{"formula": "bcc tungsten", "case": "dilute-limit Ti incorporation", "xc": "ML-r²SCAN", "heat of solution from its element [eV]": -0.75}
{"formula": "scandium", "sg": "P6/mmm, no. 191", "case": "dilute-limit Si incorporation", "xc": "ML-r²SCAN", "heat of solution from its element [eV]": -1.41}
{"formula": "phosphorus", "sg": "Cmce, no. 64", "case": "dilute-limit Se incorporation", "xc": "ML-r²SCAN+rVV10", "heat of solution from its element [eV]": 0.46}
{"formula": "rhodium metal", "sg": "Fm-3m, no. 225", "case": "dilute-limit Mo incorporation", "xc": "ML-r²SCAN", "heat of solution from its element [eV]": -1.04}